Machine-learning estimates.

formula  space group  case  theory  result
La8NiZn2  C2/m  -  ML-DFT (r2SCAN)  absorption cross section per unit volume of a small sphere in water from 400 to 700 nm 15.4 μm²/μm³
Al4Hg6SbAs2Cl2  I222  -  ML-hybrid DFT (HSE06)  electronic dipole polarizability 52.8 Å³ per formula unit
Y2IrCo3Ge4  P-4m2  -  ML-DFT (r2SCAN)  density 8.63 g/cm3
Ta3Sb  Pm-3n  -  ML-DFT (r2SCAN)  unscreened intraband plasma energy 2.44 eV
BaSrAuSbO6  R3  -  ML-DFT (r2SCAN)  highest infrared intensity among the vibrational modes 1975 km/mol
Ba3Cu2Sb2As2  R3  -  ML-r2SCAN+rVV10  elastic modulus c33 73 GPa
NH4GaBP2O8(OH)  P21/c  -  ML-DFT (r2SCAN)  B 58 GPa
Cd4AuSbN2  P-6m2  -  ML-DFT (r2SCAN)  lowest principal unscreened plasma frequency 1.20 eV
Ta7Tl21InBiS31  Pm  -  ML-hybrid DFT (HSE06)  sub-gap reflectivity R 0.191
La4GeOS2  P2/m  -  ML-r2SCAN+rVV10  ε″ (interband, 3 eV) 5.67
Ta4RePt2  P4/nmm  -  ML-DFT (r2SCAN)  vt 2.37 km/s
Ba4Ca3ZnTe2Se2O4  P-1  for T = 300 K  ML-DFT (r2SCAN)  median free path ℓ of the phonons that carry heat 20.3 nm